Estimated by a model fitted to DFT

crystal & functional & remark & result \\
\hline
Ca(111) deposited on C-terminated W$_2$C(110) & ML-estimated r2SCAN+rVV10 & this method has passed no lab check, and failed one on pairs that react & ideal work of separation (W$_{sep}$) 2.73 J/m^2 \\
Cu(001) on Li2CO3(001) (zabuyelite structure) & ML-estimated r2SCAN+rVV10 & this method failed a lab check: a work of adhesion's change between two substrates & ideal work of separation (W$_{sep}$) 0.48 J/m^2 \\
Pm-3m TiRe(100) on R-3m Ti8C5(0001) & ML-estimated r2SCAN+rVV10 & - & separation work 5.75 J/m^2 \\
Mo$_3$Ge(110)/BaZrO$_3$(110) interface & ML-estimated r2SCAN+rVV10 & this method failed a lab check: work of separation & separation work 1.9 J/m^2 \\